# Surrogate-model predictions for real and hypothetical materials (not calculations)

Calculations on the hydrogen interstitial (H$_\text{i}$) in rhombohedral ordered ZnSe$_{0.25}$S$_{0.75}$ [R3m, No. 160] with an ML model of the study of a defect (r2SCAN, against HSE06's band edges) (remark: further charges may be stable) yield a defect's formation energy in mid-gap, under the growth that favours it of 2.2 eV.
With ML-r2SCAN with HSE06 band edges, we obtain for fluorine at the oxygen position (F$_\text{O}$) in triclinic In4 O12 Sn3 [P1, No. 1] (Δμ at the growth limit of lowest defect ΔH$_{f}$) (remark: further charges may be stable) a formation energy with Fermi level in mid gap of -1.7 eV.